Surrogate-model predictions

film of Al (111) on Hf3Ge2 (110) by ML-r2SCAN+rVV10 -> work of separation 2.95 J m⁻²
film of RbDyO2 (10-14) on MgBr2 (0001) by ML-r2SCAN+rVV10 -> work of separation 0.31 J m⁻²